Calculated results with some random noise added

In0.5Ga0.5As, with In and Ga in alternate (001) planes (the real alloy is mostly random), Si on In's site next to Si on In's site by approximate HSE06 -> binding energy in the neutral charge state -0.08 eV
InGaZnO4 (P2/m), Sn on Ga's site next to a vacancy of In, an ordered alloy by approximate HSE06 (remark: Sn_Ga–v_In(0) can rearrange into a lower defect; Sn_Ga–v_In can rearrange into a lower defect; the host may rearrange around v_In(0)) -> E_B (neutral) 1.65 eV
θ-Al2O3, complex of magnesium replacing an aluminum atom and a vacancy on the aluminum site by approximate HSE06 (remark: Mg_Al–v_Al(+2) can rearrange into a lower defect; the host may rearrange around Mg_Al–v_Al(+2); Mg_Al–v_Al can rearrange into a lower defect; the host may rearrange around v_Al(+1)) -> energy released by the reaction Mg_Al(+1) + v_Al(+1) → Mg_Al–v_Al(+2) 0.98 eV
bulk 2H-MoS2, nearest-neighbour configuration of substitutional Cl on the S site and the P_S substitutional defect by approximate HSE06 -> binding energy (positive if they attract) (Cl_S(+1) + P_S(-1) → Cl_S–P_S(0)) 0.2 eV
monoclinic ZrO2 (P21/c), Mg_Zr-H_i complex by approximate HSE06 -> binding energy at E_F = mid-gap 0.72 eV
ferroelectric orthorhombic HfO2, 1NN complex of Mg at a site normally held by Hf with La occupying one Hf site by approximate HSE06 (remark: the host may rearrange around Mg_Hf(+1)) -> energy released by the reaction La_Hf(-1) + Mg_Hf(+1) → La_Hf–Mg_Hf(0) 1.11 eV
wurtzite AlN, B substituting for Al paired with Li on the Al sublattice at nearest-neighbour distance by approximate HSE06 -> binding energy (positive if they attract) (between neutral defects) 0.13 eV
zinc-blende InP, O_P-P_In pair by approximate HSE06 -> binding energy (positive if they attract) (O_P(+1) + P_In(0) → O_P–P_In(+1)) 2.09 eV
wurtzite GaN, Sc_Ga-V_Ga pair by approximate HSE06 (remark: Sc_Ga–v_Ga can rearrange into a lower defect) -> binding energy (positive if they attract) (Sc_Ga(0) + v_Ga(-3) → Sc_Ga–v_Ga(-3)) 0 eV
β-Si3N4 (P63/m), Al on Si's site next to Hf on Si's site by approximate HSE06 -> defect-pair binding energy for Al_Si(-1) + Hf_Si(0) → Al_Si–Hf_Si(-1) -0.23 eV
α-quartz GeO2 (P3121), nearest-neighbor pair of a H atom at an interstitial site and a vacant O site by approximate HSE06 (remark: v_O–H_i(+3) may not be converged) -> binding energy associated with v_O(+2) + H_i(+1) → v_O–H_i(+3) -0.95 eV
zinc-blende GaAs, substitutional tellurium on the arsenic sublattice next to tellurium in place of one arsenic atom by approximate HSE06 -> neutral complex dissociation energy -0.31 eV
4H-SiC, first-neighbour pair formed by Mg substituting for Si and interstitial C by approximate HSE06 (remark: Mg_Si–C_i can rearrange into a lower defect) -> binding energy, neutral complex from neutral partners 3.65 eV
monoclinic Ga2O3, F_O-V_Ga complex by approximate HSE06 (remark: v_Ga can rearrange into a lower defect) -> defect-pair binding energy for F_O(+1) + v_Ga(0) → F_O–v_Ga(+1) 0.8 eV
Ge-I, Bi_Ge substitution next to Ga in place of one Ge atom by approximate HSE06 -> neutral binding energy 1.09 eV
diamond cubic Si, nearest-neighbor pair of carbon at a silicon site and arsenic in place of one silicon atom by approximate HSE06 -> neutral-state association energy 0.13 eV
SiGe, ordered as zinc blende (the real alloy is random), substitutional As on the Si sublattice next to interstitial O by approximate HSE06 (remark: As_Si–O_i(+1) can rearrange into a lower defect) -> binding energy at E_F = mid-gap 0.41 eV
orthorhombic Si2N2O, one C atom in place of a host N atom and interstitial H on neighbouring sites by approximate HSE06 -> neutral binding energy 4.36 eV
quartz (SiO2) (P3221), first-neighbour pair formed by a single Hf atom replacing Si and the S_O substitutional defect by approximate HSE06 (remark: the host may rearrange around Hf_Si–S_O(+2); S_O(+2) may not be converged; the host may rearrange around S_O(+2)) -> binding energy (attraction positive) for Hf_Si(0) + S_O(+2) → Hf_Si–S_O(+2) 2.07 eV
zinc-blende GaP (F-43m), first-neighbour pair formed by Zn substituting for Ga and one Si atom in place of a host Ga atom by approximate HSE06 -> defect-pair binding energy for Si_Ga(+1) + Zn_Ga(-1) → Si_Ga–Zn_Ga(0) 0.47 eV
HfZrO4 (Pc), Al on Zr's site next to Y on Zr's site, an ordered alloy by approximate HSE06 (remark: the host may rearrange around Al_Zr–Y_Zr(+1); the host may rearrange around Al_Zr(+1)) -> binding energy (positive if they attract) (Al_Zr(+1) + Y_Zr(0) → Al_Zr–Y_Zr(+1)) 1.2 eV
rhombohedral LaAlO3 (R-3c), single F atom replacing O as a nearest neighbour of Ca at a site normally held by La by approximate HSE06 -> binding energy for Ca_La(0) + F_O(+1) → Ca_La–F_O(+1) 0.17 eV